Properties predicted by machine learning for materials that may not exist (not first-principles results)

[ML-r2SCAN+U+rVV10] IrFe2O3Br2 (P-1) (remark: without LO-TO splitting): maximum zone-center phonon frequency (no LO-TO splitting) = 692 cm-1
[ML-r2SCAN+rVV10] Cs3RbPb2Ge2 (C2): predicted band gap = 0.98 eV
[ML-r2SCAN+rVV10] melt-quenched amorphous Al2O3–TiO2–GeO2 (46 mol% Al2O3, 32.1 mol% TiO2, 21.9 mol% GeO2) (remark: a learned potential made the glass): ρ = 3.60 g/cc
[ML-r2SCAN] Ag3Ge4As3Pt3Pb2 (C2) (remark: without LO-TO splitting): maximum zone-center phonon frequency (no LO-TO splitting) = 253 cm-1
[ML-HSE06 + SOC] In0.625Al0.0625Ga0.3125As/Al0.375In0.625As heterojunction on In0.75Al0.25As(001) (remark: this method failed a lab check): VBM of the first layer relative to the second layer = 0.16 eV
[ML-r2SCAN+D4] Ag2MoS7 (P2_1): bulk modulus B = 21.8 GPa
[ML-r2SCAN+rVV10] Ni3Bi2Te2 (P2/m): modulus of elasticity in shear = 24.6 GPa
[ML-r2SCAN] amorphous ZrO2 with a Sr3Hf metal gate, interfacial oxygen 7 nm⁻² (remark: a learned potential made the glass): work of adhesion Wad for rigid separation = 3.32 J m-2